formula & symmetry & case & theory & remark & result \\
\hline
monoclinic BiNbO4 & P2/c, No. 13 & vanadium dopant on a niobium site & an ML model of the study of a defect (r2SCAN, against HSE06's band edges) & further charges may be stable & defect's formation energy in mid-gap, under the growth that favours it 0.1 eV \\
monoclinic SiCuSe2 & C2/m, No. 12 & N(Se), at the chemical potential limit most favorable to the defect & ML-r2SCAN with HSE06 band edges & further charges may be stable & formation energy with Fermi level in mid gap 2.1 eV \\
LiTa3O8 & C2/c & Rh on Li's site, in the growth that favours it most & ML-r2SCAN with HSE06 band edges & further charges may be stable & formation energy with Fermi level in mid gap -0.7 eV \\
InOBr & Pmmn & Mn on In's site & an ML model of the study of a defect (r2SCAN+rVV10, against HSE06's band edges, with one trapped carrier's self-interaction removed) & further charges may be stable & defect's formation energy in mid-gap, under the growth that favours it 0.7 eV \\